Calculated results with some random noise added

{"compound": "beta-gallium(III) oxide", "system": "Si(Ga)-Al(Ga) complex", "method": "approximate HSE06", "binding energy (positive if they attract) (Fermi level at mid-gap) [eV]": 0.32}
{"compound": "cuprite (copper(I) oxide)", "system": "H(i)-V(Cu) complex", "method": "approximate HSE06", "binding energy (positive if they attract) (v_Cu(-1) + H_i(+1) → v_Cu–H_i(0)) [eV]": 2.92}